Values estimated by a neural network (not simulated directly).

With ML-DFT-r2SCAN, we obtain for Ge11Sb24Ta29Se36 glass (remark: a learned potential made the glass) a static dielectric constant of 21.1.
With ML-DFT-r2SCAN, we obtain for a Ti2HfO6(013) slab in P2/c a surface energy γ of 1.18 J/m^2.